Values estimated by a neural network for known or invented materials (not first-principles results):

| Crystal | Symmetry | Case | Functional | Remark | Result |
|---|---|---|---|---|---|
| Ca3CdS4 | P4/mmm | - | ML-r²SCAN+rVV10 | - | bulk modulus K 68 GPa |
| Ir alloyed with Pd (T = 700 K) | - | - | ML-r2SCAN | - | ΔG_seg at grain boundaries -0.33 eV |
| Be₂Ir₂C₃N₈ | P1 | - | ML-r2SCAN | - | G-modulus 81 GPa |
| W (wolfram) | - | dilute solid solution of zirconium | ML-r2SCAN | - | solution energy referenced to the solute's elemental chemical potential 0.12 eV |
| bilayer GeFeSe3 | - | - | ML-r²SCAN+rVV10 | this method failed a lab check | ideal work of separation 0.282 J m-2 |
| Cu₃In₃Se₂S₄ | P-4m2 | (112) facet, from the bulk band edges | ML-HSE06 | - | ionization potential (IP) 5.66 eV |
| Ba₃ZnMo₄N₈ | P-31m | - | ML-r2SCAN | - | E_form -0.68 eV/atom |
| La₅SbP₄ | C2/m | (110) facet | ML-r²SCAN+rVV10 | - | electron work function 3.52 eV |